formula & space group & method & formation energy [eV/atom] \\
\hline
TbRhGe2 & Cmcm & ML-revTPSS & -0.84 \\